# Approximate values from a learned model for real and hypothetical materials

[ML-DFT (r2SCAN)] Ta3HfZn2 (P4/mmm): Im ε_inter at ħω = 2 eV = 22.3